Estimates for ideal, clean interfaces

Task: estimate the estimated r²SCAN+rVV10 result for Pm-3m HoTl (110)/Pnma Ru₂Si (010).
Answer: interfacial work of separation 3.26 J/m²

Task: estimate the estimated r²SCAN+rVV10 result for P6₃/mmc Ti (0001)/Pc Ag₂ZnSiO₄ (010) (remark: this method failed a lab check: work of separation).
Answer: interfacial work of separation 3.66 J/m²

Task: estimate the estimated r²SCAN+rVV10 result for I4/mcm SrS₂ (112)/F-43m CuI (110).
Answer: interfacial work of separation 1.01 J/m²

Task: estimate the estimated r²SCAN+rVV10 result for I4/mmm TiAl3(101) on P63/mmc Tm(0001).
Answer: interfacial work of separation 2.93 J/m²